Calculated results with some random noise added

Within approximate HSE06, a Sc_Hf substitution paired with an Y_Hf substitution in monoclinic HfO2 (remark: the host may rearrange around Sc_Hf–Y_Hf(+2); the host may rearrange around Sc_Hf–Y_Hf(+1)) is found to have a transition level above valence band (+2/+1) of -0.39 eV.